Surrogate-model predictions

When an As_Cu substitution next to substitutional Te on the O sublattice in Cu2O (space group Pn-3m) is calculated with ML-predicted HSE06, the charge-conserving binding energy for As_Cu(+1) + Te_O(0) → As_Cu–Te_O(+1) is 0.37 eV.
When a complex of Fe substituting for Al and the H_i defect at nearest-neighbour separation in alpha-Al2O3 is calculated with ML-predicted HSE06 (remark: shallow levels aren't counted), the ε(+2/+1) above the valence band maximum is 0.7 eV.
We ran ML-predicted HSE06 on the nearest-neighbour configuration of a single F atom replacing As and the V_As defect in zinc-blende GaAs (remark: shallow levels aren't counted) and found that its ε(+3/+1) above the valence band maximum is 0.2 eV.
When the Si vacancy paired with Mg substituting for Si at nearest-neighbour distance in quartz (SiO2) (space group P3221) is calculated with estimated HSE06, the complex binding energy for total charge -4 is -1.12 eV.
We ran ML-predicted HSE06 on Cd in place of one Sr atom next to Sn at a Ti site in tetragonal SrTiO3 and found that its energy released by the reaction Cd_Sr(0) + Sn_Ti(0) → Cd_Sr–Sn_Ti(0) is -0.08 eV.
When one Na atom in place of a host Ga atom next to a single Li atom replacing Ga in monoclinic Ga2O3 is calculated with ML-HSE06 (remark: shallow levels aren't counted), the transition level above valence band (-3/-4) is 2.99 eV.
We ran estimated HSE06 on Be on In's site next to Sb on Ga's site in crystalline InGaZnO4, with Ga and Zn ordered in rows and found that its fixed-charge binding energy (q = +2) is 0.23 eV.
We ran surrogate HSE06 on vacancy-mediated C_P (V_P partner) in the -2 charge state in GaP (space group F-43m) (zinc-blende) and found that its diffusion barrier is 2.66 eV.
When a single Be atom replacing Zn immediately neighbouring Zn at an interstitial site in B4 ZnO is calculated with ML-estimated HSE06, the binding energy (positive if they attract) (Be_Zn(0) + Zn_i(+2) → Be_Zn–Zn_i(+2)) is 0.86 eV.
When the 1NN complex of a vacancy left by a missing Al atom with an interstitial Fe atom in wurtzite AlN (space group P63mc) is calculated with ML-HSE06, the binding energy, neutral complex from neutral partners is 5.56 eV.
We ran ML-predicted HSE06 on the P_O substitutional defect next to one F atom in place of a host O atom in HfZrO4 (space group Pc) (an ordered alloy) and found that its reaction energy gain for F_O(+1) + P_O(-1) → F_O–P_O(0) is 0.36 eV.
When substitutional Nb on the Zn sublattice diffusing with a Zn vacancy in the -2 charge state in zinc-blende ZnTe is calculated with ML-r2SCAN, the rate-limiting migration barrier is 1.55 eV.
We ran ML-HSE06 on a complex of chlorine replacing an oxygen atom and substitutional titanium on the aluminum sublattice in rhombohedral LaAlO3 and found that its binding energy evaluated at the conduction band's bottom is 0.19 eV.
We ran ML-r2SCAN on cadmium migration by the interstitial mechanism in HfO2 (space group Pca21) (polar orthorhombic, charge 0) and found that its migration energy is 1.41 eV.
We ran surrogate HSE06 on the first-neighbour pair formed by the Cl-on-C substitution and O substituting for C in 4H-SiC and found that its pair binding energy at total charge +3 is 0.76 eV.
When the Mg-on-Sn substitution next to Mg occupying one Sn site in alpha-SnO (space group P4/nmm) is calculated with surrogate HSE06 (remark: shallow levels aren't counted), the charge transition level (0/-2) below the conduction band minimum is 0.17 eV.
When the +3 state of interstitially diffusing Mo in Y3Al5O12 (space group Ia-3d) (garnet) is calculated with ML-r2SCAN, the diffusion barrier is 1.43 eV.
We ran ML-HSE06 on interstitial Cu next to interstitial H in tetragonal GeO2 (remark: shallow levels aren't counted) and found that its +1/0 thermodynamic level below the CBM is 0.31 eV.
We ran ML-HSE06 on the C_S-Mg_Zn pair in zinc-blende ZnS (remark: shallow levels aren't counted) and found that its thermodynamic 0/-1 level above the valence band is 1.11 eV.
When the first-neighbour pair formed by Lu at a site normally held by Si and Sn substituting for Si in silicon is calculated with ML-estimated HSE06, the Fermi-level-dependent binding energy at the valence band's top is 0.39 eV.
When Na on C's site next to a vacancy of C in cubic diamond (C) is calculated with surrogate HSE06 (remark: shallow levels aren't counted), the location of ε(-1/-2) above the valence band edge is 3.26 eV.
When W on Ga's site next to interstitial C in wurtzite GaN is calculated with estimated HSE06, the binding energy at E_F = mid-gap is 1.04 eV.
When a complex of Sr on the B site and an extra, interstitial Cl atom in BN (space group F-43m) is calculated with ML-estimated HSE06, the energy gain upon Sr_B(0) + Cl_i(+1) → Sr_B–Cl_i(+1) is 1.36 eV.
When a complex of Al replacing a Ga atom and Si replacing an In atom in CuAu-I ordered InGaAs2 (an ordered alloy) is calculated with ML-estimated HSE06, the fixed-charge binding energy for Al_Ga(0) + Si_In(+1) → Al_Ga–Si_In(+1) is -0.02 eV.